ML-r2SCAN with HSE06's shift predicts that amorphous SiO2–Al2O3–Ta2O5 (67.5 mol% SiO2, 16.6 mol% Al2O3, 15.9 mol% Ta2O5) (remark: a learned potential made the glass; this method failed a lab check) has a n(633 nm) of 1.645. ML-r2SCAN+rVV10 predicts that Ni11H22C11BrClO6 [P21/c] has an electron density-of-states effective mass of 8.5 mₑ. ML-r2SCAN gives RbGa [#12] a solar absorptance of an opaque sample of 58.4 %. ML-r2SCAN+rVV10 gives the (101) surface of CdBrI [Pnma] (from the bulk band edges) an EA of 4.05 eV.